Estimates, from a fitted model

For each compound: ML-estimated volume per atom [Å³]; ML-estimated rigidity modulus [GPa]; ML-estimated room-temperature thermal conductivity [W/mK]
Ba3Al2V6H6O18 = 11.4 48.1 2.38
Dy2GeB2O8 = 10.6 90 4.09
NaBi3S5O2H7 = 16.0 12.8 0.71
HoO4Ir4 = 12.5 74 17.0
Pr3TaBi4O13 = 15.3 44.2 0.86
Ta2.8InNb1.2S8 = 19.9 41.2 1.94
SiSe6S8 = 27 6.4 1.50
Ca2ScSe3Cl [P21/c] = 26 25.1 1.78
KLu2Ti2W2O5 = 13.6 82 2.51
Nd2SrTe4 = 35 21.0 1.14
Cd2Sn = 26 16.3 37.8
Nd2VGa12 [P4/nbm] = 18.6 42.3 14.6
H3C2S2N2 = 13.1 5.4 2.79
Rb3Ta2Te11As = 35 8.9 0.55
C10H8F3N2Fe = 10.7 7.4 2.34
PrCrS3 = 19.1 49.8 1.81